Calculated results with some random noise added

1. ZnS, Ga_i, q = +3, zinc-blende: approximate r2SCAN diffusion barrier (in all three dimensions) 2.15 eV
2. zinc-blende ZnSe, interstitial Sb atoms in charge state +3: approximate HSE06 migration enthalpy (in all three dimensions) 0.2 eV
3. monoclinic HfO2, Sn on Hf's site next to Ta on Hf's site: approximate HSE06 (remark: some electrons of Sn_Hf–Ta_Hf(-2) may be the host's own) location of ε(-1/-2) above the valence band edge 4.61 eV
4. HfZrO4 [Pc], nearest-neighbour pair of one N atom in place of a host O atom and the C_O substitutional defect, an ordered alloy: approximate HSE06 (remark: the host may rearrange around C_O(+4); a level of C_O–N_O may be missing) pair binding energy at total charge +3 2.77 eV
5. wurtzite GaN, Fe on the Ga sublattice as a nearest neighbour of Be at an interstitial site: approximate HSE06 location of ε(+2/+1) above the valence band edge 1.02 eV
6. zinc-blende AlAs [F-43m], H interstitial next to a single O atom replacing As: approximate HSE06 binding energy (positive if they attract) (O_As(+1) + H_i(+1) → O_As–H_i(+2)) 0.26 eV
7. diamond cubic Si [Fd-3m], 1NN complex of In occupying one Si site with interstitial Na: approximate HSE06 energy gain upon In_Si(-1) + Na_i(+1) → In_Si–Na_i(0) 0.6 eV
8. alpha-Al2O3 [R-3c], Ca atom occupying an Al site paired with Zn substituting for Al: approximate HSE06 (remark: the host may rearrange around Ca_Al–Zn_Al(+1)) binding energy of the complex formed via Ca_Al(+1) + Zn_Al(0) → Ca_Al–Zn_Al(+1) 1.14 eV
9. β-Ga2O3, Ge_Ga-N_O complex: approximate HSE06 transition level below conduction band (+1/0) 2.57 eV
10. cubic In2O3, F on O's site next to a vacancy of O: approximate HSE06 transition level below conduction band (+3/+2) 0.12 eV
11. A-La2O3, nitrogen at an oxygen site paired with a missing oxygen atom: approximate HSE06 (remark: a level of N_O–v_O may be missing) 0/-1 charge-state transition energy above the VBM 4.08 eV
12. 4H-SiC, Be-on-Si substitution and Mg on the Si sublattice side by side: approximate HSE06 0/-1 ionization level above the VBM 0.43 eV